Surrogate-model predictions

Task: estimate the surrogate HSE06 result for Co_int with charge 0 in quartz-type GeO2.
Answer: diffusion barrier 0.33 eV

Q: What does ML-estimated r2SCAN give for the -1 state of interstitially diffusing Al in fluorite CaF2?
A: The migration barrier is 0.86 eV.

Q: What does ML-predicted HSE06 give for substitutional P on the Hf sublattice diffusing with a Hf vacancy, q = -3 in HfO2 (polar orthorhombic)?
A: The migration barrier is 3.51 eV.

Q: What does estimated r2SCAN give for Cu interstitial in charge state +2 in ZnO (space group P63mc) (wurtzite)?
A: The migration barrier is 0.5 eV.

Task: estimate the ML-estimated HSE06 result for Ta_int in charge state +2 in La2O3 (space group P-3m1) (hexagonal).
Answer: migration barrier 1.88 eV

Q: What does ML-predicted r2SCAN give for diffusing Na interstitials, q = +1 in ZrO2 (monoclinic)?
A: The energy barrier for diffusion (excluding formation) is 2.36 eV.

Task: estimate the ML-r2SCAN result for the interstitial Bi atom carrying total charge +3 in SnO2 (rutile).
Answer: migration energy 1.54 eV

Q: What does ML-estimated r2SCAN give for the +3 state of Mn interstitial in Al2O3 (θ-phase)?
A: The energy barrier for diffusion (excluding formation) is 0.94 eV.

Task: estimate the ML-estimated HSE06 result for Zr migration by the vacancy mechanism in SiC (space group P63mc) (4H, on Si's site, paired with a vacancy of Si, charge +1).
Answer: kinetic barrier to long-range diffusion 5.5 eV

Q: What does surrogate r2SCAN give for Ag(Ti) diffusing via V(Ti) in TiC (space group Fm-3m) (rock-salt)?
A: The kinetic barrier to long-range diffusion is 4.8 eV.

Q: What does ML-predicted r2SCAN give for N migration by the interstitial mechanism in ZnTe (space group F-43m) (zinc-blende, charge +1)?
A: The migration barrier is 0.81 eV.

Task: estimate the ML-estimated HSE06 result for the Li_Al-V_Al pair [-5] in wurtzite AlN.
Answer: migration barrier 2.11 eV

Task: estimate the ML-r2SCAN result for interstitial molybdenum diffusion in WSe2 (space group P63/mmc) (bulk 2H, charge +1).
Answer: kinetic barrier to long-range diffusion 1.33 eV

Task: estimate the ML-r2SCAN result for Au hopping via vacancies in TiN (space group Fm-3m) (rock-salt, on N's site, paired with a vacancy of N).
Answer: long-range migration barrier 4.07 eV

Task: estimate the estimated HSE06 result for substitutional I on the O sublattice diffusing with a O vacancy in charge state +1 in MgO (rock-salt).
Answer: migration enthalpy 4.58 eV

Q: What does estimated r2SCAN give for interstitial Be atoms with charge +2 in zinc-blende GaSb?
A: The migration energy is 0.48 eV.

Q: What does ML-estimated r2SCAN give for vacancy-mediated Cd_In (V_In partner) [-4] in bixbyite In2O3?
A: The migration barrier is 2.05 eV.

Task: estimate the ML-estimated HSE06 result for the Te interstitial, q = +2 in zinc-blende ZnS.
Answer: migration barrier 1.05 eV

Q: What does estimated r2SCAN give for vacancy-mediated nitrogen diffusion in CdTe (space group F-43m) (zinc-blende, on Te's site, paired with a vacancy of Te, charge +1)?
A: The energy barrier for diffusion (excluding formation) is 1.53 eV.

Task: estimate the ML-estimated r2SCAN result for Mn_Si bound to a nearest-neighbour Si vacancy in the -2 charge state in silicon.
Answer: diffusion barrier 1.48 eV

Q: What does ML-r2SCAN give for Bi in interstitial configuration in charge state -1 in SiO2 (space group P3221) (α-quartz)?
A: The diffusion barrier is 0.78 eV.

Task: estimate the ML-estimated r2SCAN result for Sr_Sc with a neighbouring V_Sc in the -4 charge state in bixbyite Sc2O3.
Answer: migration barrier 2.69 eV

Q: What does surrogate r2SCAN give for interstitial Ta in the +3 charge state in GaAs (space group F-43m) (zinc-blende)?
A: The long-range migration barrier is 1.73 eV.

Q: What does ML-predicted r2SCAN give for He(i) carrying total charge 0 in AlAs (zinc-blende)?
A: The diffusion barrier is 0.82 eV.